Throughout this document, values are a machine-learned model's estimates of what the named functional would produce, not calculations or measurements. Some random noise has been added.

Estimated relaxed work of separation for Pt(001) on Pd2Si(11-21) with Cl at 13.2 atoms per nm² trapped beneath the film (remark: this method has passed no lab check, and failed one on pairs that react) (surrogate r2SCAN+rVV10): 2.38 J/m².
For a Sr atom occupying a Si lattice site next to a Co atom occupying a Si lattice site in zinc-blende Si0.5Ge0.5 (an ordered alloy), the association energy (> 0 is attractive) for neutral pair from neutral constituents at the surrogate HSE level of theory is 0.5 eV.
Evaluating the binding energy for neutral pair from neutral constituents (positive = bound) for a complex of chromium at an interstitial site and oxygen at an interstitial site in α-germanium with surrogate HSE gives 0.7 eV.
Within the surrogate HSE approximation, the binding energy E_b for neutral pair from neutral constituents (positive = bound) for interstitial Fe next to interstitial Zn in zinc-blende SiGe (F-43m, an ordered alloy) takes the value 1.11 eV.
Q: What is the surrogate HSE binding energy (positive if they attract) (between neutral defects) for As on Ga's site next to H on Sb's site in zinc-blende GaSb (F-43m)? A: 2.09 eV.
